Estimates, from a fitted model

# ML-estimated Debye temperature θ_D [kelvins]; ML-estimated highest phonon frequency [cm⁻¹]; ML-estimated volume per atom [Å^3]; ML-estimated nanoindentation hardness [GPa]; ML-estimated melting temperature T_m [K]
PPd3Pb2 171 306 18.8 2.90 962
Ge0.6Si0.4P 326 494 21 2.51 1071
Zn0.84Cd0.04Mg0.12Se0.6Te0.4 239 299 25 1.63 1441
DyCu3Nb4S12 316 421 19.0 3.71 1350
Ir0.1Pd0.9 278 214 14.7 1.06 1698
Ho3In2 189 164 28 1.99 1558
Mg9Ta5Cd3N9 405 623 13.0 7.3 1750
SrCu3Ru4O12 495 655 10.4 12.8 1524
Nb4Co2C 383 582 14.1 11.2 1831
Cr1.9GeRu0.1C 482 623 11.4 3.16 1621
HfZrMo (Im-3m) 215 225 20 3.63 2004
La6Gd0.6Bi0.4O12 361 613 16.7 6.3 2146
Te2Pd0.89Au0.11 207 185 24 1.79 988
PrSi11.28Ge0.72Ru4 525 468 15.0 10.6 1746
Ti0.48V0.52S 480 398 14.7 4.95 2016
O3Se7 169 580 23 1.28 506
Ta0.05Mo0.95B2 (P6/mmm) 750 841 8.5 17.6 2705
Co2MoSe4 241 309 17.8 3.38 1166
CoV2S4 395 397 15.9 4.42 1518
Zr0.02Ni0.98 456 303 11.1 1.56 1689
Zn1.026Pd0.054Si 383 373 16.7 5.5 834
SrNiAs 271 253 22 3.66 1433
MgGa6Ni6 384 328 13.0 5.8 1275
HfNi0.74Co1.26 314 307 13.9 10.1 1658
Nb0.96Zr0.04 268 227 18.3 1.43 2559
NdRh2As2 304 267 17.7 4.42 1829
Zr8Zn3Ni6Sb9 329 258 19.0 5.9 1627
LaCu0.679Ag0.291Sb2 240 164 25 2.53 1394
Ta2ClNi3 300 330 14.5 6.4 1627
ZnRhIn3 235 225 20 3.63 919
Er2In5Ru3 239 235 20 3.70 1500
PdGa4Fe3 343 270 13.4 5.2 1122